Surrogate-model predictions

## trigonal PtS2(0001) on top of monoclinic SrBiO3(011)
ML-estimated r²SCAN+rVV10 results
work of separation: 0.38 J/m2

## hexagonal Cr2AlC(0001) on top of cubic pyrochlore Ca2Nb2O7(110)
ML-estimated r²SCAN+rVV10 results
remark: this method failed a lab check: work of separation
work of separation: 1.23 J/m2